Estimates, from a fitted model

# ML-estimated linear thermal expansion coefficient [ppm/°C]; ML-estimated melting temperature [K]; ML-estimated volume per atom [Å³]; ML-estimated formation energy [eV/at.]
Mn5 Sn2 = 19 1244 16.1 -0.08
Bi1 Mo2 O2 = 12 1349 16.1 -1.15
Fe0.48Mn0.52 = 13 1612 12.0 -0.03
Ti3Ge0.44Si0.56C2 = 9 2451 12.1 -0.90
Br1 C1 Hg1 Re2 = 12 1408 18.4 0.00
MnIn2 = 20 953 21 -0.08
Cr2 Cu2 La1 O12 P1 = 9 1223 13.3 -2.00